compound, symmetry, case, method, remark, formation energy (E_F = E_g/2) [eV]
Sr₃Mg₂Cu₂As₄, P3̄m1, "substitutional Al on the Mg site (AlMg), at the defect's most favorable μ limit", ML-r2SCAN with HSE06 band edges, further charges may be stable, 0.57
BaSrMg2O2Se2, R3, "Sr vacancy, in the growth that favours it most", ML-r2SCAN with HSE06 band edges, further charges may be stable, 2.19